Surrogate-model predictions

[estimated HSE06] baddeleyite-type hafnium oxide, (Te_O–Mo_Hf) defect complex: binding energy (energy cost of separating the pair) for Mo_Hf^0 + Te_O^0 → (Mo_Hf–Te_O)^0 = 0.84 eV
[ML-predicted HSE06] gallium nitride, (Cl_N–Be_Ga) defect complex: binding energy (energy cost of separating the pair) for Be_Ga^- + Cl_N^2+ → (Be_Ga–Cl_N)^+ = 1.99 eV
[ML-estimated HSE06] α-alumina (R-3c), (F_O–Ag_Al) defect complex: binding energy (energy cost of separating the pair) for Fermi level at the conduction band minimum = 0.91 eV
[surrogate HSE06] 4H-SiC (P63mc), interstitial F next to interstitial Li: binding energy (energy cost of separating the pair) for F_i^- + Li_i^+ → (F_i–Li_i)^0 = 1.09 eV